Rough figures, taken from calculations and perturbed at random.

System: the 1L-PdS₂/niobium carbide (100) interface; functional: approximate r2SCAN+rVV10; work of separation without relaxation: 1.13 J/m².
The approximate HSE06 data give the complex binding energy for neutral pair from neutral constituents (> 0 is attractive) for the aluminum-vacancy pair (Al_{Hf}–Va_{O}) in ordered Hf₀.₅Zr₀.₅O₂ (Pc, ordered alloy structure) as 4.0 eV.
For the AlₓGa₁₋ₓSb (x = 0.5)/AlₓGa₁₋ₓSb (x = 0.9375) heterojunction, coherently strained to (001)-oriented GaSb, the conduction band offset (Al₀.₉₃₇₅Ga₀.₀₆₂₅Sb relative to Al₀.₅Ga₀.₅Sb) expected from approximate HSE06 + SOC is -0.22 eV.
The entry for a-Ti₀.₅₀(Si,Ge)0.50/Si₀.₅Ge₀.₅ interface model 4 with B_Ge in plane 5 (site 3, first shell of 1 Ge and 3 Si) records the approximate r2SCAN (VASP, unrelaxed, k points: 2) change in electron barrier height (ΔΦB,n) as 0.77 eV.
The predicted valence band offset (CdTe relative to Cd₀.₈₁₂₅Mg₀.₁₈₇₅Se₀.₁₂₅Te₀.₈₇₅) for the cadmium telluride/Cd₀.₈₁₂₅Mg₀.₁₈₇₅Se₀.₁₂₅Te₀.₈₇₅ heterojunction, coherently strained to (001)-oriented CdTe, using approximate HSE06 + SOC, is 0.36 eV.
Approximate HSE06 predicts the ε(-/+) − Ev for germanium on the yttrium site in bixbyite yttrium(III) oxide to be 3.46 eV.
Checked the approximate r2SCAN+rVV10 with HSE06 band edges conduction band offset (MgMoN₂ relative to BiO₂) for a MgMoN₂(0001)/bismuth dioxide (100) heterostructure and got about 0.02 eV.
System: B on Ge's site in alpha-quartz GeO2 (P3121); functional: approximate PBE0; ε(-/0) − Ev: about 2.64 eV.
The approximate r2SCAN+rVV10 functional places the work of separation per unit area for silicon disulfide (110) covered by Ti₅Te₄(100) (remark: this method failed a lab check: work of separation) at about 0.4 J/m².
The approximate HSE06 number for the metastable ε(2+/3+) − Ev of the fluorine-nitrogen pair (F_{O}–N_{O}) in baddeleyite-type hafnium dioxide is 2.0 eV.
The predicted energy for Si-site substitution in the Si₀.₇₅Ge₀.₂₅ interior with respect to the main interfacial site for carbon occupying germanium or silicon sites at the interface of silicon grown on (001)-oriented Si₀.₇₅Ge₀.₂₅ (1.66×10¹⁴ atoms/cm²) (remark: the alloy is an ordered stand-in), using approximate r2SCAN, is 0.1 eV.
